Values estimated by a neural network for possibly hypothetical materials (not simulated directly):

* film of BeMo on amorphous ZrO₂: ML-DFT-r2SCAN (remark: a learned potential made the glass; this method failed a lab check) Φ_m,eff 3.9 eV